Estimates from a network trained on simulations for real and hypothetical materials:

We ran ML-r²SCAN on a (101)-oriented surface of ScPO4 (P-1) and found that its ionization potential is 7.71 eV.
When the HfNI bilayer (space group No. 59) is calculated with ML-r²SCAN+rVV10 (remark: this method failed a lab check), the work of separation is 0.277 J/m².
When Zn2MgSe3 (Cmc21) is calculated with ML-r²SCAN, the bulk modulus is 59 GPa.
We ran ML-r²SCAN on largely disordered Zr3Cr deposited on a-ZrO2 (remark: a learned potential made the glass) and found that its unrelaxed work of separation is 4.37 J/m².